Output of a DFT surrogate.

When amorphous Si34Al29Y23Ta14 oxide is calculated with ML-r²SCAN (remark: a learned potential made the glass), the estimated gap with tail states is 4.18 eV.

When hexagonal WN (101̄2) on a cubic GaAs (110) substrate is calculated with ML-r2SCAN+rVV10 with HSE06 band edges (remark: this method failed a lab check), the electron barrier is 0.65 eV.

We ran ML-r²SCAN on Na₁₂Ga₆GeSe₁₀S₁₅ (P2₁, monoclinic) and found that its electronic permittivity by r2SCAN is 4.62.

When Ti₄TaNbO₁₃ (P2/m, monoclinic) is calculated with ML-r²SCAN, the bulk modulus is 204 GPa.